Machine-learning estimates for real and hypothetical materials (not first-principles results).

| compound | symmetry | system | method | remark | result |
|---|---|---|---|---|---|
| Mg2 O7 Pa2(211) surface | Fd$\bar{3}$m | - | ML-r2SCAN | - | surface energy 1.12 J/m2 |
| RaSc2O4 | C2/c | interstitial Ra | ML-r2SCAN+rVV10 with HSE06 band edges | further charges may be stable | transition level above valence band (+1/0) 4.61 eV |
| Ca5 Hg5 N4 P6 Sr5 | P$\bar{1}$ | Ca$_\text{i}$ center, at the defect's most favorable μ limit | ML-r2SCAN+rVV10 with HSE06 band edges | further charges may be stable | formation energy with Fermi level in mid gap 3.11 eV |
| Fe2 In3 La12(100) surface | I4/mmm | - | ML-r2SCAN | - | surface energy 0.78 J/m2 |
| (H3O)4(SeO4)2·9H2O | Cm | - | ML-r2SCAN+rVV10 | - | hole mass 30.1 m_e |
| ordered Cs$_{0.2}$K$_{0.4}$Rb$_{0.4}$I | P1 | - | ML-r2SCAN+rVV10 | - | hole mass 3.8 m_e |
| P6$_{3}$/mmc hafnium(0001) deposited on F$\bar{4}$3m beryllium telluride (110) | - | - | ML-r2SCAN+rVV10 with HSE06 band edges | this method failed a lab check | electron barrier 0.95 eV |
| Se4 Sr2 Zr1 | Cmmm | strontium vacancy migration, ion charge: 1, path: the easiest | ML-r2SCAN+rVV10 on a learned potential's paths | - | migration barrier 0.88 eV |
| Co1 Li2 Sn5 | I$\bar{4}$2d | - | ML-r2SCAN | - | predicted band gap 0.00 eV |
| Cr$_{3}$Ga/aluminum nitride (000$\bar{1}$) metal-semiconductor junction | - | - | ML-r2SCAN with HSE06 band edges | this method failed a lab check | electron barrier 2.72 eV |
| Pnma nickel germanide (101) deposited on R$\bar{3}$c alumina(0001) | - | - | ML-r2SCAN+rVV10 with HSE06 band edges | this method failed a lab check | electron barrier 4.84 eV |
| Ba2 Er1 O11 V3 | P2$_{1}$/c | - | ML-r2SCAN | - | electron effective mass 7.5 m_e |
| amorphous SiO$_{2}$/HfO$_{2}$ with a mixed-oxide dipole layer (75% Gd, 25% U) | - | - | ML-r2SCAN | a learned potential made the glass; this method failed a lab check; the HfO2 is largely crystalline | threshold shift -0.306 V |
| Hf2 Zn1 | I4/mmm | - | ML-r2SCAN+rVV10 | - | predicted band gap 0.00 eV |
| Ni6 Si4 Y1 | P$\bar{6}$m2 | - | ML-r2SCAN | - | bulk modulus 187 GPa |
| Pm$\bar{3}$m HoMg(100) covered by P2$_{1}$ HZO(001) [ferroelectric hafnia (100)] | - | - | ML-r2SCAN+rVV10 | this method failed a lab check | work of separation 2.79 J/m² |